formula	method	free energy of segregation to grain boundaries [eV]
In solute in Cu at 900 K	ML-DFT-r2SCAN	-0.54
Y solute in Ir at 700 K	ML-DFT-r2SCAN	-1.46
Zn solute in Ni at 400 K	ML-DFT-r2SCAN	-0.18
Br in Ir at 900 K	ML-DFT-r2SCAN	-1.72
Tl solute in Ir at 600 K	ML-DFT-r2SCAN	-1.14
Ga solute in Al at 800 K	ML-DFT-r2SCAN	-0.24
La solute in Ir at 900 K	ML-DFT-r2SCAN	-2.18
As solute in Au at 900 K	ML-DFT-r2SCAN	-0.37
B solute in Al at 800 K	ML-DFT-r2SCAN	-0.77
Ca in an hcp Co matrix (T = 900 K)	ML-DFT-r2SCAN	-1.33
Sr solute in Pt at 600 K	ML-DFT-r2SCAN	-1.50
Te solute in Ni at 600 K	ML-DFT-r2SCAN	-0.93